Rough figures, taken from calculations and perturbed at random

According to approximate HSE06, N on O's site next to Si on Hf's site in o-HfO2 (Pca21) (remark: some electrons of N_O–Si_Hf(-3) may be the host's own) has a fixed-charge binding energy for N_O(-1) + Si_Hf(-2) → N_O–Si_Hf(-3) of -0.35 eV.
At the approximate HSE06 level, gallium in place of one aluminum atom next to the aluminum vacancy in θ-Al2O3 shows a defect-pair binding energy for Ga_Al(0) + v_Al(0) → Ga_Al–v_Al(0) of -0.08 eV.
At the approximate HSE06 level, the As_Si-Sb_Si complex in c-Si shows an energy released by the reaction As_Si(+1) + Sb_Si(+1) → As_Si–Sb_Si(+2) of -0.55 eV.